Output of a DFT surrogate for materials that may not exist:

According to ML-r²SCAN, Ag2Cd14TeS15 [P4/mmm, no. 123] has a shear modulus of 30 GPa.
According to ML-HSE, RbTlI4 [I4mm] has an estimated band gap of 1.9 eV.
According to ML-r2SCAN+rVV10, Be16Te3SeS3O9 [I-4, no. 82] (remark: without LO-TO splitting) has a top optical phonon of 882 cm-1.
At the ML-r2SCAN+rVV10 level, amorphous aluminum-tellurium-sulfur (35 at.% Al, 42 at.% Te and 23 at.% S) (remark: a learned potential made the glass) shows a formation energy of -0.6 eV/atom.